Output of a DFT surrogate for materials that may not exist:

We ran ML-r2SCAN+rVV10 on a-Zn28.8Si14.2O57.1 (remark: a learned potential made the glass) and found that its elastic modulus (E) is 81 GPa.

When a neutral B vacancy in Sr21Cu8Si6Ge7B18 (space group Ima2) (B-rich) is calculated with ML-r²SCAN, the defect formation energy is 1.92 eV.

We ran ML-r2SCAN+rVV10 with HSE06 band edges on monolayer BiOI on Zr(0001) (remark: this method failed a lab check) and found that its electron barrier height is -0.71 eV.

When a neutral missing N atom (v_N) in niobium zirconium nitride (NbZr3N4) (space group R-3m, no. 166) (N-rich conditions) is calculated with ML-r²SCAN, the defect formation energy is 2.58 eV.

When the (10-1) surface of intermetallic CrAl3 (space group C2/m, no. 12) is calculated with ML-GGA-PBEsol, the E_vac − EF is 4.27 eV.

We ran ML-r2SCAN+rVV10 with HSE06 band edges on an Al atom occupying a S lattice site (Al_S) in bismuth sulfide (space group P-1, no. 2) (optimal growth conditions for forming the defect) (remark: further charges may be stable) and found that its formation energy (EF = Eg/2) is 1.63 eV.

When the (103) surface of CaSb2S4 (space group Pnma, no. 62) is calculated with ML-r2SCAN+rVV10, the γ_surf is 0.43 J/m².

When the AgLaOS(001) [P4/nmm]/AgBr(100) [Fm-3m] interface is calculated with ML-r2SCAN+rVV10 (remark: this method failed a lab check), the work of separation W_sep is 1.01 J/m².

We ran ML-r²SCAN on intermetallic PdU2CaAu4 (space group R-3m, no. 166) and found that its bulk modulus is 89 GPa.

We ran ML-r2SCAN, without spin-orbit coupling, over all directions on Al3Ga8Sb8P3 (space group F-43m) and found that its average electron effective mass is 0.156 m₀.

When the 1L PdSe2/Rh(100) interface is calculated with ML-r2SCAN+rVV10 with HSE06 band edges (remark: this method failed a lab check), the electron barrier height is 0.97 eV.

We ran ML-r2SCAN with HSE06's shift on a-Al29.6Nb7.4O63 (remark: a learned potential made the glass; this method failed a lab check) and found that its estimated optical band gap (Tauc) is 4.45 eV.